The numbers that follow are not calculations or measurements: all are machine-learned estimates of what the specified method would give. Some random noise has been added.

Entry for the In_C–Zn_i pair in diamond (carbon): ML-HSE06 E_bind (> 0 is attractive) for neutral defects = 4.7 eV.
Our ML-HSE06 estimate of the binding energy (> 0 is attractive) for neutral pair from neutral constituents for a complex of a substitutional P impurity at the As site and a substitutional F impurity at the As site in aluminium arsenide is 0.22 eV.
For the Ni-B pair (Niᵢ–Bᵢ) in θ-aluminium oxide, the complex binding energy (positive if bound) for neutral pair from neutral constituents at the ML-HSE06 level of theory is about 2.0 eV.
For the complex formed by a substitutional La impurity at the Y site and a H interstitial defect (La_Y–Hᵢ) in cubic Y₂O₃, ML-HSE06 gives the binding energy Eb for neutral pair from neutral constituents (energy cost of separating the pair) as 1.50 eV.
Applied to a pair made of vanadium substituting for Cu and Ti at an interstitial site in cuprite Cu2O, ML-HSE06 gives the binding energy (positive if they attract) (between neutral defects) as 1.36 eV.
Evaluating the Eb (neutral defects, positive means attraction) for the Te_O–Al_Y pair in cubic Y2O3 with ML-HSE06 gives 2.2 eV.
Turning to substitutional Ru on the Si site paired with the Pd interstitial in Si2N2O (Cmc2_1, No. 36), the ML-HSE06 binding energy E_b (neutral defects, isolated defects minus complex) amounts to 5.0 eV.
If you need the binding energy (positive if they attract) (between neutral defects) for a W interstitial defect neighboring the Zn vacancy (W_i–V_Zn) in ZnGaInO4 (P2/m, atomically ordered alloy), ML-HSE06 gives about 8.4 eV.
With the ML-HSE06 functional, the binding energy (positive if they attract) (between neutral defects) for Bi on Zr's site next to interstitial N in HfZrO4 (Pc, an ordered alloy) works out to about 3.5 eV.
Method: ML-HSE06; property: E$_{bind}$ (positive means attraction) for neutral pair from neutral constituents; structure: F on the O site next to H on the O site (FO–HO) in Cu$_{2}$O (Pn$\bar{3}$m, No. 224); value: 1.6 eV.
[ML-HSE06] The binding energy Eb for neutral pair from neutral constituents (isolated defects minus complex) for the Si(B)–Pdᵢ complex in hexagonal BN is 1.6 eV.
[ML-HSE06] The binding energy (positive if they attract) (between neutral defects) for a Te dopant on an O site adjacent to a P dopant on a Ce site in ceria (CeO2) (Fm-3m) is 4.41 eV.
For a system consisting of P on S's site next to interstitial Hf in 2H-WS2 (P63/mmc), the ML-HSE06 Eb for neutral defects (positive = bound) is 2.3 eV.
Checked the ML-HSE06 pair binding energy (neutral charge states, negative if unbound) for a defect pair in 1L MoS2 with an added Ag atom on top of the layer next to As occupying one Mo site and got about 1.8 eV.
Next is a complex of a chromium interstitial defect and a bromine substitutional on oxygen in tetragonal strontium titanium oxide, where ML-HSE06 puts the binding energy (positive if they attract) (between neutral defects) at -0.20 eV.
